## orthorhombic ordered Mg2.5Zn0.5As2 in Pmmn
ML-DFT (r2SCAN) results
predicted logarithmic volume derivative of the minimum direct bandgap: -0.91 eV